# Estimates from a network trained on simulations for known or invented materials

Task: estimate the ML-DFT (r2SCAN) result for CeOF in Pm-3n (at 300 K).
Answer: lattice contribution to thermal conductivity in the isotopically pure limit 6.1 W/(m K)

Task: estimate the ML-DFT (r2SCAN) result for double perovskite RuLa2LiO6.
Answer: isotope-pure κph at T = 300 K, averaged over directions (BTE, r2SCAN) 3.11 W/(m K)

Task: estimate the ML-r²SCAN+rVV10 result for Zn2Ag2Ca3P4 in P-3m1 (at 300 K).
Answer: lattice contribution to thermal conductivity in the isotopically pure limit 2.91 W/(m K)

Task: estimate the ML-DFT (r2SCAN) result for Te3Se3 in R-3.
Answer: isotope-pure κph at T = 300 K, averaged over directions (BTE, r2SCAN) 1.05 W/(m K)

Q: What does ML-DFT (r2SCAN) give for Bi7SbO16 in P-1 (temperature: 300)?
A: The isotope-pure κph at T = 300 K, averaged over directions (BTE, r2SCAN) is 1.47 W/(m K).

Task: estimate the ML-DFT (r2SCAN) result for YAsO3 in Pnma (temperature: 300).
Answer: isotope-pure κph at T = 300 K, averaged over directions (BTE, r2SCAN) 6.7 W/(m K)

Task: estimate the ML-DFT (r2SCAN) result for HgZnS2 in R3m.
Answer: isotope-pure κph at T = 300 K, averaged over directions (BTE, r2SCAN) 1.85 W/(m K)

Task: estimate the ML-DFT (r2SCAN) result for GaCdAgO3 in Cm.
Answer: isotope-pure κph at T = 300 K, averaged over directions (BTE, r2SCAN) 1.98 W/(m K)

Task: estimate the ML-DFT (r2SCAN) result for Pb6MgSr3O16 in P-1.
Answer: isotope-pure κph at T = 300 K, averaged over directions (BTE, r2SCAN) 3.12 W/(m K)

Task: estimate the ML-DFT (r2SCAN) result for Y3Ca2Sb3O14 in R-3m (at 300 K).
Answer: lattice contribution to thermal conductivity in the isotopically pure limit 2.75 W/(m K)

Task: estimate the ML-r²SCAN+rVV10 result for GaBaKGeP4O14 in C2/c.
Answer: isotope-pure κph at T = 300 K, averaged over directions (BTE, r2SCAN) 1.16 W/(m K)

Task: estimate the ML-r²SCAN+rVV10 result for TlSbSe3 in R3m.
Answer: isotope-pure κph at T = 300 K, averaged over directions (BTE, r2SCAN) 0.73 W/(m K)

Q: What does ML-r²SCAN+rVV10 give for Zn4SiSn2O10 in P4bm (at 300 K)?
A: The lattice contribution to thermal conductivity in the isotopically pure limit is 4.5 W/(m K).

Q: What does ML-DFT (r2SCAN) give for Y2MgTe4 in C2/m (temperature: 300)?
A: The isotope-pure κph at T = 300 K, averaged over directions (BTE, r2SCAN) is 2.19 W/(m K).

Task: estimate the ML-r²SCAN+rVV10 result for MgCa2Sb2 in P-3m1 (at 300 K).
Answer: lattice contribution to thermal conductivity in the isotopically pure limit 1.86 W/(m K)

Q: What does ML-DFT (r2SCAN) give for BiGdO4 in C2/c (at 300 K)?
A: The lattice contribution to thermal conductivity in the isotopically pure limit is 4.7 W/(m K).

Q: What does ML-DFT (r2SCAN) give for AuRbC2 in P4/mmm (at 300 K)?
A: The lattice contribution to thermal conductivity in the isotopically pure limit is 6.7 W/(m K).

Task: estimate the ML-r²SCAN+rVV10 result for Rb5TaTl2As4 in P-31m (at 300 K).
Answer: lattice contribution to thermal conductivity in the isotopically pure limit 0.38 W/(m K)

Task: estimate the ML-DFT (r2SCAN) result for GaCoLa3S7 in P63 (at 300 K).
Answer: lattice contribution to thermal conductivity in the isotopically pure limit 1.31 W/(m K)

Task: estimate the ML-DFT (r2SCAN) result for Ga2TaScTb3O11 in Pban.
Answer: isotope-pure κph at T = 300 K, averaged over directions (BTE, r2SCAN) 3.8 W/(m K)

Q: What does ML-DFT (r2SCAN) give for RbSb2O8P in C2/c?
A: The isotope-pure κph at T = 300 K, averaged over directions (BTE, r2SCAN) is 2.25 W/(m K).

Task: estimate the ML-DFT (r2SCAN) result for NdO2H2Cl in P21/m (at 300 K).
Answer: lattice contribution to thermal conductivity in the isotopically pure limit 4.2 W/(m K)

Q: What does ML-r²SCAN+rVV10 give for ScBeTlS3 in P21 (at 300 K)?
A: The lattice contribution to thermal conductivity in the isotopically pure limit is 1.24 W/(m K).

Q: What does ML-r²SCAN+rVV10 give for InBa2Te4 in P-1 (at 300 K)?
A: The lattice contribution to thermal conductivity in the isotopically pure limit is 0.58 W/(m K).

Q: What does ML-r²SCAN+rVV10 give for YMgInS4 in Imma (temperature: 300)?
A: The isotope-pure κph at T = 300 K, averaged over directions (BTE, r2SCAN) is 6.3 W/(m K).

Q: What does ML-r²SCAN+U give for SnCr2HfO6 in R3 (at 300 K)?
A: The lattice contribution to thermal conductivity in the isotopically pure limit is 10.0 W/(m K).

Q: What does ML-DFT (r2SCAN) give for Ti5Ca10Sb7I7O26 in Pnma (at 300 K)?
A: The lattice contribution to thermal conductivity in the isotopically pure limit is 1.52 W/(m K).

Task: estimate the ML-DFT (r2SCAN) result for CdSnOCl2 in P21/c (at 300 K).
Answer: lattice contribution to thermal conductivity in the isotopically pure limit 0.87 W/(m K)

Q: What does ML-r²SCAN+rVV10 give for InGeTe3 in P-31m (at 300 K)?
A: The lattice contribution to thermal conductivity in the isotopically pure limit is 1.78 W/(m K).

Q: What does ML-r²SCAN+rVV10 give for Bi4Mg5Ba in P21 (at 300 K)?
A: The lattice contribution to thermal conductivity in the isotopically pure limit is 0.86 W/(m K).

Task: estimate the ML-r²SCAN+rVV10 result for Bi2YO4I in P4/mmm.
Answer: isotope-pure κph at T = 300 K, averaged over directions (BTE, r2SCAN) 6.4 W/(m K)

Q: What does ML-DFT (r2SCAN) give for MgNdSbO in P4/nmm?
A: The isotope-pure κph at T = 300 K, averaged over directions (BTE, r2SCAN) is 4.9 W/(m K).